# Values estimated by a neural network for real and hypothetical materials (not calculations)

We ran ML-r2SCAN+rVV10 on Hg8SbAsP2I4 (P-4) and found that its isotropic average of the lattice thermal conductivity tensor at room temperature without isotopic disorder (phonon Boltzmann equation, r2SCAN meta-GGA) is 0.318 W m⁻¹ K⁻¹.
We ran ML-r2SCAN+rVV10 on Cu1 K2 Rb1 S2 (Pnnm) and found that its predicted band gap is 2.26 eV.
When Bi4 Mg1 O9 (P-1) is calculated with ML-r²SCAN (remark: without LO-TO splitting), the highest optical phonon frequency at Γ is 635 cm⁻¹.
When monolayer InSe on TaN(100) is calculated with ML-r2SCAN+rVV10, the work per unit area to rigidly separate the interface is 2.59 J/m2.
When amorphous Sc58Si32Al10 oxide is calculated with an ML model of a learned potential, the density is 3.23 g cm⁻³.
We ran ML-r²SCAN on Ge1 Pt2 Sc2 (C2221) and found that its electrical resistivity at 300 K is 53 μΩ·cm.
We ran ML-r2SCAN+rVV10 on RbFe2Po3 (Cmcm) (remark: without LO-TO splitting) and found that its highest optical phonon frequency at Γ is 239 cm⁻¹.
When beryllium in tungsten at 850 K is calculated with ML-r²SCAN, the grain boundary segregation free energy is -1.82 eV.
When Ga2 O7 Ru1 Ti1 (Pmm2) is calculated with ML-r²SCAN, the conduction-band effective mass is 3.6 m₀.
When the (1 1 2) face of Ni5 Si1 Y3 (Imma) is calculated with ML-r²SCAN, the work function is 3.28 eV.
When the Cl_O defect in ordered LiAl0.5In0.5TeO5 (P-31c) is calculated with ML-HSE06 (remark: further charges may be stable), the (+/0) donor level above the valence band is 3.43 eV.
We ran ML-r²SCAN on Ba1 La2 O7 Sc2 (P-3m1) and found that its r2SCAN electronic dielectric constant is 4.45.
We ran ML-r²SCAN on Co18 Mg3 Ni3 Sn2 V4 (I4/mmm) and found that its plasma frequency ωp is 2.40 eV.
We ran ML-r2SCAN+rVV10 on BaYNaS3 (Cmcm) and found that its formation enthalpy is -2.23 eV atom⁻¹.
When the interface of Al0.75Ga0.25P with Al0.25Ga0.75As0.8125P0.1875, pseudomorphic on GaAs0.1875P0.8125(001) is calculated with ML-HSE06 with spin–orbit coupling (remark: this method failed a lab check), the valence band offset of Al0.75Ga0.25P with respect to Al0.25Ga0.75As0.8125P0.1875 is -0.87 eV.
When Br1 Cl7 Cs4 H1 Rb6 (R3) is calculated with ML-r2SCAN+rVV10, the mh is 12.5 m₀.
When the (1 0 2) face of In4 Mn1 Rh5 (P4/mmm) is calculated with ML-r²SCAN, the work function is 4.52 eV.
We ran ML-r²SCAN on a-Te0.65Nb0.35O2.175 (remark: a learned potential made the glass) and found that its total dielectric constant (electronic + ionic) is 26.1.
We ran ML-PBEsol with spin–orbit coupling on Ni3Sb (Pm-3n) and found that its electrical resistivity at 300 K is 25.0 μΩ·cm.
When LaOs2/InGaP2 (001) is calculated with ML-r²SCAN, the interfacial energy γ is -1.48 J/m2.
We ran ML-r2SCAN+rVV10 on Cs1 Ge2 S3 Tl1 (C2) (temperature: 300) and found that its isotropic average of the lattice thermal conductivity tensor at room temperature without isotopic disorder (phonon Boltzmann equation, r2SCAN meta-GGA) is 0.39 W m⁻¹ K⁻¹.
When H1 K1 O7 S2 (Pmm2) is calculated with ML-r²SCAN, the conduction-band effective mass is 0.61 m₀.
When 2L-SnBi2S4 is calculated with ML-r2SCAN+rVV10 (remark: this method failed a lab check), the work of separation is 0.280 J/m2.
We ran ML-r²SCAN on a-Sn0.11Ge0.08Sb0.17Te0.64 (remark: a learned potential made the glass) and found that its total dielectric constant (electronic + ionic) is 41.8.